Values estimated by a neural network for materials that may not exist (not simulated directly):

ML-r²SCAN+rVV10 run on hexagonal Ti₂AlN(0001) on a cubic LiF(100) substrate finished: shortest interatomic distance across the interface = 2.32 angstrom